I2Cu [Pnma], interstitial iodine (I_i) diffusion, path: the easiest by ML-r²SCAN on a learned potential's paths => diffusion barrier 0.2 eV